Rough figures, taken from calculations and perturbed at random

compound, system, theory, result
zinc-blende GaAs, As on Ga's site next to Ga on As's site, approximate HSE06, E_C − ε(0/-2) 0.23 eV
diamond, Si_C-Sn_C pair, approximate HSE06, +2/+1 level below the conduction band minimum 4.15 eV